Surrogate-model predictions

ZnTe (F-43m), Ti(Zn) diffusing via V(Zn) with charge 0, zinc-blende; ML-predicted r2SCAN; migration barrier 1.4 eV
GeO2 (P42/mnm), diffusing P interstitials [-1], rutile; surrogate r2SCAN; migration barrier 1.43 eV